Machine-learning estimates for materials that may not exist (not simulated directly)

[ML-r²SCAN] Mg3Zr2TaFe6 [No. 12] (remark: probably metallic, and in good metals electrons carry most of the heat): amorphous limit of the lattice thermal conductivity = 0.93 W/m·K
[ML-r²SCAN] Bi3Y13O24 [P1]: amorphous limit of the lattice thermal conductivity = 1.05 W/m·K
[ML-r2SCAN+U] AgCrP2O7 [No. 5]: amorphous limit of the lattice thermal conductivity = 1.58 W/m·K
[ML-r²SCAN] LuMg2InSi5Pt4 [Fm-3m] (remark: probably metallic, and in good metals electrons carry most of the heat): amorphous limit of the lattice thermal conductivity = 0.751 W/m·K
[ML-r²SCAN] ZrNiCuAl [No. 216] (remark: probably metallic, and in good metals electrons carry most of the heat): amorphous limit of the lattice thermal conductivity = 1.08 W/m·K
[ML-r²SCAN] Na2NbVO4F4 [No. 2]: amorphous limit of the lattice thermal conductivity = 1.02 W/m·K
[ML-r²SCAN] cadmium sulphite (CdSO3) [No. 11]: amorphous limit of the lattice thermal conductivity = 0.88 W/m·K
[ML-r²SCAN] Mg2HfZn6 [No. 71] (remark: probably metallic, and in good metals electrons carry most of the heat): amorphous limit of the lattice thermal conductivity = 0.734 W/m·K